Predictions of a model fitted to DFT for possibly hypothetical materials (not simulated directly):

When Al3Co4B3Ru2 (Cmcm) is calculated with ML-r²SCAN, the visible light transmittance of a 10 nm film is 26 %.
We ran ML-r²SCAN on MgRhPdAg (F-43m, no. 216) and found that its visible light transmittance of a 10 nm film is 28 %.
When BaCa<sub>2</sub>YAu<sub>4</sub> (R-3m, no. 166) is calculated with ML-r²SCAN, the visible light transmittance of a 10 nm film is 55 %.
We ran ML-r²SCAN on Zn<sub>5</sub>TaIr<sub>6</sub> (Immm, no. 71) and found that its visible light transmittance of a 10 nm film is 23 %.